ML-GW (G0W0 from r2SCAN) gives cubic zinc difluoride (Pa-3) an estimated bandgap of 7.82 eV.
ML-r2SCAN+U predicts that LaLuPt2O6 (P21) has a modulus of rigidity (G) of 55 GPa.
ML-r2SCAN predicts that the rhombohedral BaSi2S5(0001) surface (R-3c) has an ionisation energy of 5.69 eV.
ML-r2SCAN+rVV10 predicts that the orthorhombic potassium arsenite(100) surface (Pbcm) has an ionisation energy of 5.49 eV.
ML-r2SCAN+rVV10 with HSE06 band edges gives the Fe(110)/single-layer α-In2Se3 (tetrahedral In down) junction (remark: this method failed a lab check) an n-type Schottky barrier height of 0.36 eV.
ML-r2SCAN gives the (221) surface of Li2AcZn9 (P4/mbm) a r²SCAN ΔE_ads(H) of -0.35 eV.
ML-r2SCAN+rVV10 predicts that glassy GeTeSe (atomic ratio Ge:Te:Se = 16:26:58) (remark: a learned potential made the glass) has a formation energy per atom of -0.05 eV per atom.
ML-r2SCAN+rVV10 predicts that trigonal CaLaMo2 (P-3m1) has an estimated bandgap of 0.00 eV.